B₃CdO [Imma] by ML-r²SCAN+rVV10 → plasma frequency 3.40 eV
Ta₄NbSn [C2/m] by ML-r²SCAN → plasma frequency 3.65 eV
V2Co21B6 [Fm-3m] by ML-r²SCAN → plasma frequency 2.58 eV
Th₇Zn [Fm3̄m] by ML-r²SCAN → plasma frequency 4.76 eV
Sr₃Ag₄Zn₄ [Immm] by ML-r²SCAN → plasma frequency 4.59 eV
Hf₂Al₃ [P4/m] by ML-r²SCAN → plasma frequency 3.76 eV
Pr₃GaI₃ [I4₁32] by ML-r²SCAN+rVV10 → plasma frequency 1.64 eV
LaAu₂Co [Pmmn] by ML-r²SCAN → plasma frequency 2.65 eV
MoAgZn2 [I4/mmm] by ML-r²SCAN → plasma frequency 4.55 eV
Ti5GaNi4Pt2 [C2/m] by ML-r²SCAN → plasma frequency 2.38 eV
La8Zn2InPd2Rh [C2/m] by ML-r²SCAN → plasma frequency 2.21 eV
MgCuNi₂Te₂Se₂ [R3m] by ML-r²SCAN → plasma frequency 2.75 eV
ordered Mg₂.₅Zn₀.₅In [I4/mmm] by ML-r²SCAN → plasma frequency 7.91 eV
FeCoNiPdSe4 [R-3m] by ML-r²SCAN → plasma frequency 2.31 eV
Ca₃PdN [Pnma] by ML-r²SCAN → plasma frequency 2.75 eV
MgMn3Cr4In3Sn4 [P4/mmm] by ML-r²SCAN, from the Fermi surface → average unscreened plasma frequency 3.17 eV
Ti₉TeS₂N₆ [F4̄3m] by ML-r²SCAN, from the Fermi surface → average unscreened plasma frequency 2.43 eV
HoPd2Ga3 [P6/mmm] by ML-r²SCAN → r2SCAN plasma frequency 5.50 eV
La27ZnRe3Ir17 [Amm2] by ML-r²SCAN → plasma frequency 1.75 eV
Sc₇TiB₁₆ [C2/m] by ML-r²SCAN → plasma frequency 3.84 eV
Au₈AgGe₂ [C2] by ML-r²SCAN → plasma frequency 4.77 eV
InGaPoPd [P4/mmm] by ML-r²SCAN → plasma frequency 5.66 eV
Pd₆PtSi [P31m] by ML-r²SCAN → plasma frequency 4.27 eV
Nb₁₅MoO₄₁ [C2] by ML-r²SCAN → plasma frequency 0.59 eV